chromium vanadium tin oxide CrVSnO6 (Pbcn, orthorhombic) by ML-r2SCAN+U → vibrational free energy (298 K) 56 meV/atom